Properties predicted by machine learning for known or invented materials

Te<sub>25.1</sub>Zr<sub>3.3</sub>Ta<sub>3.3</sub>La<sub>1.3</sub>O<sub>67</sub> glass by ML-r2SCAN+rVV10 (remark: a learned potential made the glass) => density 5.7 g/cm³